# Properties predicted by machine learning for materials that may not exist (not calculations)

ML-r²SCAN on a learned potential's paths gives Sc vacancy diffusion in Zr3Sc7 (I4/mmm) (path: the easiest) an Em of 0.50 eV.
ML-r²SCAN on a learned potential's paths gives interstitial O (O_i) diffusion in Mg29O28 (P4/mmm) (ion charge: 3, path: the easiest) an Em of 1.31 eV.
ML-HSE06 on a learned potential's paths predicts that Cs vacancy diffusion in BaCsF3 (Pm-3m) (ion charge: 1, path: the easiest) has an Em of 0.69 eV.
ML-r²SCAN on a learned potential's paths predicts that Sn migration by the vacancy mechanism in Ca8LaAg12Sn7 (P-31m) (path: the easiest) has an Em of 1.58 eV.
ML-r²SCAN on a learned potential's paths predicts that Si vacancy diffusion in VSi2 (P6222) (path: the easiest) has an Em of 0.48 eV.
ML-r²SCAN on a learned potential's paths gives Eu migration by the vacancy mechanism in Ca3EuTi4O12 (Pm) (path: the easiest) an Em of 2.95 eV.
ML-r²SCAN on a learned potential's paths predicts that Hg vacancy diffusion in HgNb (I41/amd) (path: the easiest) has an Em of 0.47 eV.
ML-r²SCAN on a learned potential's paths predicts that O vacancy diffusion in RuMg3O5 (Cm) (path: the easiest) has an Em of 1.46 eV.
ML-r²SCAN on a learned potential's paths predicts that Mn vacancy diffusion in Mn4Al2Ba3 (C2/m) (path: the easiest) has an Em of 0.92 eV.
ML-HSE06 on a learned potential's paths predicts that interstitial La (La_i) diffusion in Lu3LaO6 (Ia-3) (ion charge: 3, path: the easiest) has an Em of 0.90 eV.
ML-r²SCAN+U on a learned potential's paths predicts that interstitial O (O_i) diffusion in TiPdO2 (R-3m) (path: the easiest) has an Em of 0.95 eV.
ML-r²SCAN+rVV10 on a learned potential's paths gives interstitial Pb (Pb_i) diffusion in Re3Pb2O8 (C2/m) (ion charge: 2, path: the easiest) an Em of 0.48 eV.
ML-HSE06 on a learned potential's paths gives Mg migration by the vacancy mechanism in Mg2Cd(AsO4)2 (P21/c) (charge: 2, path: the easiest) an Em of 1.58 eV.
ML-r²SCAN on a learned potential's paths gives interstitial Li (Li_i) diffusion in Li2SeO3 (P21/c) (ion charge: 1, path: the easiest) an Em of 0.32 eV.
ML-r²SCAN on a learned potential's paths gives Ga vacancy diffusion in AlGaCaSiN4 (P31) (ion charge: 2, path: the easiest) an Em of 2.08 eV.
ML-r²SCAN on a learned potential's paths gives O vacancy diffusion in C15H10ClNOS2 (P-1) (ion charge: -2, path: the easiest) an Em of 1.17 eV.
ML-r²SCAN+U on a learned potential's paths gives O migration by the vacancy mechanism in SrOs4O8 (R-3m) (charge: -2, path: the easiest) an Em of 1.78 eV.
ML-r²SCAN on a learned potential's paths predicts that Pr migration by the vacancy mechanism in BaPr2ZnS5 (I4/mcm) (charge: 2, path: the easiest) has an Em of 1.76 eV.
ML-HSE06 on a learned potential's paths predicts that La vacancy diffusion in Al5La3O12 (Ia-3d) (ion charge: 3, path: the easiest) has an Em of 2.67 eV.
ML-r²SCAN on a learned potential's paths predicts that O vacancy diffusion in C6H9O9P3 (P-1) (ion charge: -2, path: the easiest) has an Em of 0.85 eV.
ML-r²SCAN on a learned potential's paths gives interstitial Si (Si_i) diffusion in HfSi (Cmcm) (path: the easiest) an Em of 1.04 eV.
ML-r²SCAN on a learned potential's paths gives interstitial Mg (Mg_i) diffusion in BiMg2O6P (Pnma) (ion charge: 2, path: the easiest) an Em of 0.76 eV.
ML-r²SCAN on a learned potential's paths gives interstitial Zn (Zn_i) diffusion in ZnF2 (P42/mnm) (ion charge: 2, path: the easiest) an Em of 0.42 eV.
ML-r²SCAN on a learned potential's paths predicts that interstitial H (H_i) diffusion in C17H17BrClNO3 (P-1) (ion charge: 1, path: the easiest) has an Em of 0.53 eV.